ML estimates for possibly hypothetical materials (not first-principles results).

Task: estimate the ML-r²SCAN result for a (201)-oriented surface of Ag2AuAlO4 in Pbam.
Answer: ionization potential 5.63 eV

Q: What does ML-r²SCAN give for a (001)-oriented surface of Pd3W2Al in P4/mmm?
A: The surface energy is 1.94 J/m².

Q: What does ML-r2SCAN+rVV10 give for RbInI2 in R-3m?
A: The hole mass is 1.79 m_e.

Task: estimate the ML-r²SCAN result for GdHfScGaN4 in P-62m.
Answer: bulk modulus 197 GPa

Q: What does ML-HSE give for antisite tin on the sulfur sublattice (Sn(S)) in Ga2SnS in I-42d (remark: further charges may be stable)?
A: The transition level above valence band (0/-1) is 0.43 eV.

Q: What does ML-r2SCAN+rVV10 give for C8H12IN3O3S in P2_1?
A: The hole mass is 7.4 m_e.

Q: What does an ML model of the study of a defect (r2SCAN, against HSE06's band edges) give for a chlorine interstitial defect (Cl(i)) in La2O3 in P-3m1 (remark: further charges may be stable)?
A: The defect's formation energy in mid-gap, under the growth that favours it is 3.27 eV.

Q: What does ML-r²SCAN give for the (011) surface of Ba2Al4AgSnGeTe in Pm?
A: The work function is 3.23 eV.

Q: What does ML-r2SCAN+rVV10 give for the CuZn (110)–zircon-structured ScPO4 (100) interface (remark: this method failed a lab check)?
A: The work of separation is 0.55 J/m².

Q: What does ML-r2SCAN+rVV10 give for C4H10ClF2N in P21/c?
A: The predicted band gap is 6.28 eV.

Task: estimate the ML-HSE result for K2PdH7 in C2/c.
Answer: predicted band gap 0.06 eV

Q: What does ML-RPBE give for a (110)-oriented surface of KGaTe2 in I4/mcm?
A: The adsorption energy of OH by RPBE is 0.77 eV.